# Predictions of a model fitted to DFT for possibly hypothetical materials (not calculations)

Ba5CaMg3As3P3 (space group P-3m1), at 300 K
functional: ML-r2SCAN+rVV10
lattice part of the thermal conductivity along c: 1.64 W/mK

SrSn$_3$O$_4$ (space group P$\bar{6}$2c, no. 190), 300 K
functional: ML-r2SCAN
lattice part of the thermal conductivity along c: 6.6 W/mK

Rb$_9$SnW$_2$F$_{24}$ (space group R3, no. 146), 300 K
functional: ML-r2SCAN+U
lattice part of the thermal conductivity along c: 0.51 W/mK

melilite-type La$_2$Be$_2$GeO$_7$, 300 K
functional: ML-r2SCAN
lattice part of the thermal conductivity along c: 6.9 W/mK